Machine-learning estimates, not calculations

compound  method  remark  work of separation [J/m²]
LaMg (100) [Pm-3m] grown on AlGaAs$_2$ (100) [P-4m2] [zincblende (110)]  estimated r2SCAN+rVV10  this method failed a lab check: work of separation  2.01
Fd-3m Pd13Te3(111) on Cmcm VB(010)  estimated r2SCAN+rVV10  -  4.45
ZrO$_2$ (110) [Fm-3m] grown on Ge$_2$ON$_2$ (110) [Cmc2$_1$]  estimated r2SCAN+rVV10  -  2.22
CuAu(101) on ZrO2(−111) (baddeleyite structure)  estimated r2SCAN+rVV10  this method failed a lab check: a work of adhesion's change between two substrates  0.86
NaTaO$_3$ (010) covered by Pd (001)  estimated r2SCAN+rVV10  this method failed a lab check: a work of adhesion's change between two substrates  0.79
NbAu$_2$ (11-20) [P6/mmm] grown on Ni$_3$N (0001) [P6$_3$22]  estimated r2SCAN+rVV10  -  4.2
K (110) [Im-3m] grown on Nb (110) [Im-3m]  estimated r2SCAN+rVV10  -  0.82
Nb$_3$Al$_2$C (110) [P4$_1$32] grown on Ag (111) [Fm-3m]  estimated r2SCAN+rVV10  -  2.58
Yb (111) [Fm-3m] grown on CoGe (100) [C2/m]  estimated r2SCAN+rVV10  -  2.54
AlGaN$_2$ (010) [Pmc2$_1$] [wurtzite (10-10)] grown on RbLuS$_2$ (10-11) [R-3m]  estimated r2SCAN+rVV10  -  0.51
FePt (001) [P4/mmm] grown on Zr$_5$Te$_6$ (10-11) [P-3m1]  estimated r2SCAN+rVV10  -  2.24
HfRu (110) [Pm-3m] grown on BaAgSb (10-12) [P6$_3$/mmc]  estimated r2SCAN+rVV10  this method failed a lab check: work of separation  1.96
V$_3$Sb (100) [Pm-3n] grown on NdBO$_3$ (101) [Pnma]  estimated r2SCAN+rVV10  this method failed a lab check: work of separation  1.64
Ag (110) [Fm-3m] grown on TaO$_2$ (100) [P4$_2$/mnm]  estimated r2SCAN+rVV10  -  0.64
Cmcm CaTi2O4(001) on P2/c ScNbO4(110)  estimated r2SCAN+rVV10  this method failed a lab check: work of separation  1.44
Rh (100) [Fm-3m] grown on CaNb$_2$O$_4$ (100) [Pbcm]  estimated r2SCAN+rVV10  this method failed a lab check: work of separation  2.39